Estimates from a network trained on simulations for known or invented materials:

triclinic Ge2Os3PtO12 [P1] | ML-HSE06 | magnetization M 0.00 μ_B/atom
rhombohedral RhGa3S6 [R-3] | ML-r2SCAN shifted to the HSE06 gap | ordinary index n_o at 589 nm (E ⊥ c) 3.6
MgAl2C2(10-11) with a GaAs(110) overlayer | ML-r2SCAN+rVV10 | interface dipole 1.0 eV
tetragonal CrCs2H5 [P4/mmm] | ML-r2SCAN + spin-orbit coupling | spin-splitting parameter α of the conduction band 0.000 eV Å
Sc3GeSi4 [Amm2] | ML-r²SCAN | interband imaginary permittivity ε″ at 3 eV 17
trigonal Hf6RbN7 [P3m1] | ML-r²SCAN | stiffness coefficient c13 89 GPa
tetragonal NdPbO [P4/nmm] | ML-r²SCAN | stiffness coefficient c13 37 GPa
Ga0.25In0.75P–Zn0.8125Mg0.1875S0.375Te0.625 heterointerface (substrate: GaAs(001)) | ML-HSE06 + spin-orbit coupling | predicted band gap E_g of Zn0.8125Mg0.1875S0.375Te0.625 1.8 eV
hexagonal In3Sc10Ge3 [P-62m] | ML-r²SCAN | imaginary part of the dielectric function at 633 nm 19
tetragonal SnCr2Sc [I4/mmm] | ML-r²SCAN | absolute value of the spin polarization at E_F 0 %
monoclinic AgRb2BP2 [C2/m] | ML-r2SCAN+rVV10 | predicted minimum direct band gap 1.9 eV
hexagonal OsMoHf4C2 [P-6m2] | ML-r²SCAN | plasmonic quality factor −ε_1/ε_2 at 633 nm 0.1